Properties predicted by machine learning for materials that may not exist (not calculations):

compound	symmetry	case	method	remark	result
Ti₂Zn	No. 227	-	ML-r²SCAN	-	bulk modulus B_0 113 GPa
CsSeO₂F	No. 11	strontium on the cesium site	ML-HSE06	further charges may be stable	transition level ε(0/1-) measured from the VBM 3.68 eV
iridium oxide (101)/aluminum phosphide (110) Schottky contact	-	-	ML-r2SCAN+rVV10 with HSE06 band edges	this method failed a lab check	Φ_Bn 1.11 eV
solid solution of potassium in iridium at a temperature of 600 K	-	-	ML-r²SCAN	-	segregation free energy at grain boundaries (ΔF_seg) -2.12 eV
amorphous silicon yttrium strontium oxide (Y/(Si+Y+Sr) = 0.32, Sr/(Si+Y+Sr) = 0.15)	-	-	ML-r²SCAN	a learned potential made the glass	predicted E_g (with band tails) 4.58 eV
GaP0.1875Sb0.8125/Hg0.125Mg0.875S0.3125Se0.6875 on InP(001)	-	-	ML-HSE06 with spin–orbit coupling	this method failed a lab check	conduction band offset E_c(Hg₀.₁₂₅Mg₀.₈₇₅S₀.₃₁₂₅Se₀.₆₈₇₅) − E_c(GaP₀.₁₈₇₅Sb₀.₈₁₂₅) -0.19 eV
a-In-Zn-Sn-O (cation ratio In:Zn:Sn = 44:33:23)	-	-	ML-r2SCAN+rVV10	a learned potential made the glass	ρ 6.51 g/cc
amorphous Si86Y14 oxide	-	-	ML-r²SCAN	a learned potential made the glass	energy of formation -3.02 eV atom⁻¹